# Approximate values from a learned model for real and hypothetical materials

formula	symmetry	case	theory	remark	result
Y3Zr2Zn3	Immm, orthorhombic	-	ML-r²SCAN	-	estimated energy band gap 0.00 eV
amorphous Si50Ca50 oxide	-	-	ML-r²SCAN+rVV10	a learned potential made the glass	ρ 2.80 g cm⁻³
Sr3YTi2O9	P-3m1, trigonal	(11-21) facet	ML-BEEF-vdW, on RPBE's structures	-	E_ads of OH (BEEF-vdW) 0.40 eV
Co3Al4	R-3m, rhombohedral	(0001) facet	ML-RPBE	-	CH3 adsorption energy (RPBE) 0.49 eV
MgS0.6875Se0.1875Te0.125/AlAsSb (68.75% Sb) (substrate: InP(110))	-	-	ML-HSE06 + SOC	this method failed a lab check	conduction-band offset (AlAs0.3125Sb0.6875 minus MgS0.6875Se0.1875Te0.125) 0.02 eV
Sr2Ca4In9Co2Cu	Cm	-	ML-r²SCAN+rVV10	-	bulk elastic modulus 47.5 GPa
rhombohedral Sb(0001) deposited on δ-NbN(100)	-	-	ML-r²SCAN+rVV10	this method failed a lab check	work per unit area to separate the interface into two free surfaces 0.85 J/m²
CaFe2Ge4O12	Pnma	-	ML-r²SCAN+U	-	formation energy from the elements -2.00 eV/atom